{"formula": "BaSe2", "sg": "C2/c", "case": "Si on Se's site, in the growth that favours it most", "xc": "ML-r2SCAN+rVV10 with HSE06 band edges", "remark": "further charges may be stable", "formation energy with the Fermi level at midgap [eV]": 3.74}
{"formula": "Sr6CaHf(BO3)6", "sg": "R-3", "case": "La at the Sr position (La_Sr), at the allowed chemical potentials that minimize its formation energy", "xc": "ML-r2SCAN with HSE06 band edges", "remark": "further charges may be stable", "formation energy with the Fermi level at midgap [eV]": -0.62}
{"formula": "KOsBeH7", "sg": "I-42m", "case": "vacant Os site (Va_Os), at the allowed chemical potentials that minimize its formation energy", "xc": "ML-r2SCAN with HSE06 band edges", "remark": "further charges may be stable", "formation energy with the Fermi level at midgap [eV]": 3.25}
{"formula": "PtS2 (platinum disulphide)", "sg": "P-3m1", "case": "vanadium at the Pt position, at the allowed chemical potentials that minimize its formation energy", "xc": "ML-r2SCAN+rVV10 with HSE06 band edges", "remark": "further charges may be stable", "formation energy with the Fermi level at midgap [eV]": 0.60}
{"formula": "SnO2 (tin(IV) oxide)", "sg": "P42/mnm", "case": "H at an interstitial site (H_i), at the allowed chemical potentials that minimize its formation energy", "xc": "ML-r2SCAN with HSE06 band edges", "remark": "further charges may be stable", "formation energy with the Fermi level at midgap [eV]": -0.50}
{"formula": "MgHfO3 (magnesium hafnate)", "sg": "P-1", "case": "interstitial O (O_i), at the allowed chemical potentials that minimize its formation energy", "xc": "ML-r2SCAN with HSE06 band edges", "remark": "further charges may be stable", "formation energy with the Fermi level at midgap [eV]": 1.59}
{"formula": "CdBe2Se3", "sg": "Fdd2", "case": "Ni at the Cd position (Ni_Cd), at the allowed chemical potentials that minimize its formation energy", "xc": "ML-r2SCAN with HSE06 band edges", "remark": "further charges may be stable", "formation energy with the Fermi level at midgap [eV]": 0.40}
{"formula": "TlCuTe", "sg": "Pnma", "case": "Te on Tl's site, in the growth that favours it most", "xc": "ML-r2SCAN+rVV10 with HSE06 band edges", "remark": "further charges may be stable", "formation energy with the Fermi level at midgap [eV]": 1.19}
{"formula": "Ag6Hg3As4S12", "sg": "R3", "case": "F at the S position (F_S), at the allowed chemical potentials that minimize its formation energy", "xc": "ML-r2SCAN with HSE06 band edges", "remark": "further charges may be stable", "formation energy with the Fermi level at midgap [eV]": 0.78}
{"formula": "Bi2Mn3O9", "sg": "P63/m", "case": "Sn at the Bi position (Sn_Bi), at the allowed chemical potentials that minimize its formation energy", "xc": "ML-r2SCAN with HSE06 band edges", "remark": "further charges may be stable", "formation energy with the Fermi level at midgap [eV]": 1.77}
{"formula": "L-Mg2NF", "case": "C at the N position (C_N), at the allowed chemical potentials that minimize its formation energy", "xc": "ML-r2SCAN with HSE06 band edges", "remark": "further charges may be stable", "formation energy with the Fermi level at midgap [eV]": 2.31}
{"formula": "ordered AgInTe1.5S0.5", "sg": "C2", "case": "Sr at the Ag position (Sr_Ag), at the allowed chemical potentials that minimize its formation energy", "xc": "ML-r2SCAN+rVV10 with HSE06 band edges", "remark": "further charges may be stable", "formation energy with the Fermi level at midgap [eV]": 1.51}
{"formula": "SiC (carborundum)", "sg": "P63mc", "case": "P at the C position (P_C)", "xc": "an ML model of the study of a defect (r2SCAN+rVV10, against HSE06's band edges)", "remark": "further charges may be stable", "defect formation energy (DFE) with E_F at the center of the band gap, under defect-favoring growth conditions [eV]": 1.34}
{"formula": "SiSn3Te6S2", "sg": "C2/c", "case": "N on S's site, in the growth that favours it most", "xc": "ML-r2SCAN+rVV10 with HSE06 band edges", "remark": "further charges may be stable", "formation energy with the Fermi level at midgap [eV]": 2.76}
{"formula": "In6TeO12", "sg": "R-3", "case": "vacant In site (Va_In), at the allowed chemical potentials that minimize its formation energy", "xc": "ML-r2SCAN with HSE06 band edges", "remark": "further charges may be stable", "formation energy with the Fermi level at midgap [eV]": 5.59}
{"formula": "GaP", "sg": "P63mc", "case": "Ru on Ga's site", "xc": "an ML model of the study of a defect (r2SCAN, against HSE06's band edges)", "remark": "further charges may be stable", "defect formation energy (DFE) with E_F at the center of the band gap, under defect-favoring growth conditions [eV]": 2.45}
{"formula": "AcAuO2", "sg": "R-3m", "case": "B at the O position (B_O), at the allowed chemical potentials that minimize its formation energy", "xc": "ML-r2SCAN with HSE06 band edges", "remark": "further charges may be stable", "formation energy with the Fermi level at midgap [eV]": 7.90}
{"formula": "NaSbS2 (sodium metathioantimonite)", "sg": "Pnma", "case": "interstitial Sb (Sb_i), at the allowed chemical potentials that minimize its formation energy", "xc": "ML-r2SCAN+rVV10 with HSE06 band edges", "remark": "further charges may be stable", "formation energy with the Fermi level at midgap [eV]": 1.88}
{"formula": "GeAsSe", "sg": "Pnna", "case": "O at the Se position (O_Se), at the allowed chemical potentials that minimize its formation energy", "xc": "ML-r2SCAN+rVV10 with HSE06 band edges", "remark": "further charges may be stable", "formation energy with the Fermi level at midgap [eV]": 0.81}
{"formula": "Ga2Si2O7", "sg": "P21/c", "case": "Sb at the Si position (Sb_Si), at the allowed chemical potentials that minimize its formation energy", "xc": "ML-r2SCAN with HSE06 band edges", "remark": "further charges may be stable", "formation energy with the Fermi level at midgap [eV]": 1.39}
{"formula": "Se6S", "sg": "C2", "case": "interstitial Si", "xc": "an ML model of the study of a defect (r2SCAN+rVV10, against HSE06's band edges)", "remark": "further charges may be stable", "defect formation energy (DFE) with E_F at the center of the band gap, under defect-favoring growth conditions [eV]": 3.03}
{"formula": "ordered SiSe0.25S0.75", "sg": "P-1", "case": "F at the S position (F_S)", "xc": "an ML model of the study of a defect (r2SCAN, against HSE06's band edges, with one trapped carrier's self-interaction removed)", "remark": "further charges may be stable", "defect formation energy (DFE) with E_F at the center of the band gap, under defect-favoring growth conditions [eV]": 1.37}
{"formula": "Ca2MgO3", "sg": "P-3m1", "case": "N at the O position (N_O), at the allowed chemical potentials that minimize its formation energy", "xc": "ML-r2SCAN with HSE06 band edges", "remark": "further charges may be stable", "formation energy with the Fermi level at midgap [eV]": 1.08}
{"formula": "K2CO3 (salt of tartar)", "sg": "C2/c", "case": "Ba at the K position (Ba_K), at the allowed chemical potentials that minimize its formation energy", "xc": "ML-r2SCAN with HSE06 band edges", "remark": "further charges may be stable", "formation energy with the Fermi level at midgap [eV]": -0.13}